Every entry in this file is a machine-learned estimate of what the listed functional would return, not a calculated or measured result. Some random noise has been added.

In the case of one B atom in place of a host Si atom as a nearest neighbour of a substitutional Mo atom in Si, the neutral-state binding energy from ML-HSE06 is about 0.6 eV.
For a system consisting of a single Se atom replacing Si as a nearest neighbour of the Sn-on-Si substitution in silicon, the ML-HSE06 pair stabilization energy (energy saved by combining two neutral defects into a neutral complex) is 0.9 eV.
In the ML-HSE06 description of substitutional P on the Ge site immediately neighbouring one S atom in place of a host Ge atom in SiGe (remark: all defects neutral), the defect-pair binding energy is about 0.6 eV.
With ML-HSE06, the incremental interstitial binding energy for Ge (Fd-3m) containing a single Li interstitial attached to a complex of one vacancy and four Te on adjoining lattice sites (remark: all defects neutral) is 0.5 eV.
If you need the neutral complex binding energy for Pd on a host lattice site adjacent to Pt occupying one Si site in Si (Fd-3m), ML-HSE06 gives about 0.7 eV.
The table lists the ML-HSE06 interstitial trapping energy (energy before capture minus energy after, neutral charge states throughout) for the defect in Ge (Fd-3m) made by adding a single Li interstitial to a cluster of three C substituted next to a vacancy as 2.6 eV.
Applied to a defect pair in silicon with the Ru_i defect next to Pt at a site normally held by Si, ML-HSE06 gives the binding energy (cost of moving the two defects far apart, all species neutral) as about 1.9 eV.
With ML-HSE06, the defect-defect binding energy for SiGe, ordered as zinc blende (the real alloy is random) with Nb occupying one Ge site sitting right next to the vanadium-on-Si substitution (remark: all defects neutral) is 1.34 eV.
For vanadium substituting for Ge and one Sr atom in place of a host Ge atom side by side in SiGe (F-43m), the binding energy (neutral pair relative to its separate neutral parts, positive if bound) expected from ML-HSE06 is about 2.2 eV.
We consider a vacancy whose nearest neighbours include two Se and two Mg in germanium, for which the ML-HSE06 full dissociation energy (cost of separating the cluster into a vacancy and individual dopants, all neutral) is about 6.17 eV.
Applied to one Hf atom in an interstitial position held at a vacancy whose nearest neighbours include four Te in silicon, ML-HSE06 gives the interstitial binding energy (relative to the existing neutral cluster and a distant neutral interstitial, positive if bound) as about 0.6 eV.
Question: For the Pt_i defect and one Pt atom in an interstitial position side by side in Si, what is the defect binding energy (pair and separate parts all uncharged, positive means bound) in ML-HSE06? Answer: about 1.0 eV.
